Values estimated by a neural network for real and hypothetical materials (not calculations).

When the sodium niobium sulfide Na3NbS4 (No. 43) is calculated with ML-r²SCAN+rVV10, the electron effective mass is 1.99 m_0.
When C4H5AgN4S2 (No. 2) is calculated with ML-HSE06, the electron effective mass is 2.9 m_0.
When PbSBr2 (P-1) is calculated with ML-r²SCAN+rVV10, the electron effective mass is 0.97 m_0.
When the zinc zirconium molybdenum oxide ZnZrMoO6 (No. 102) is calculated with ML-r2SCAN, the electron effective mass is 2.18 m_0.